Estimates, from a fitted model

For each compound: ML-estimated volume per atom [Å³]; ML-estimated bulk modulus K [GPa]; ML-estimated formation enthalpy [eV/atom]; ML-estimated thermal conductivity [W/m·K]
ITl9C4NO3, 23.1, 33.3, -0.12, 1.11
Cs6Tm21O34Cl, 16.09, 103, -3.61, 1.95
orthorhombic GeO (Pnma), 15.01, 43.9, -1.38, 5.1
Mn2TiS6, 18.60, 47.5, -0.98, 3.92
NiYb2CuO5, 11.40, 137, -2.47, 3.97
Ba3Y2Cu2PdO10, 14.36, 111, -2.48, 1.79
Ce2MnTiO6, 12.54, 151, -3.34, 2.42
Ge(WO4)2, 14.50, 66, -2.08, 3.66
Cs2ZnO2, 23.0, 35.8, -1.55, 1.05
KCo2H3S2O8, 11.59, 39.6, -1.40, 2.01
Ag3HfCl7, 24.3, 22.8, -1.32, 0.323
Na3Fe2Te3O12, 12.79, 90, -1.58, 3.40
As2Ni3, 13.18, 141, -0.31, 15.1
Nd2GeSc2O8, 13.05, 162, -3.49, 2.36
Dy2S5O13, 15.05, 25.8, -2.05, 1.96
NH4FeOF3, 9.18, 31.9, -1.39, 1.52
CsLiYF5, 16.85, 31.5, -3.75, 1.14
NaYMn2O6, 10.36, 181, -2.48, 3.00
BiNb3O9, 12.86, 112, -2.52, 1.48
Sn3S4O14F2, 14.65, 19.3, -1.60, 2.20
Cr3Se3PbO12, 13.34, 67, -1.53, 1.77
Ba2Si3SrO9, 15.16, 76, -3.38, 1.55
Ta2Te8Cl, 30.0, 33.1, -0.35, 1.29
Zn4Ag7As, 16.56, 89, -0.07, 20.2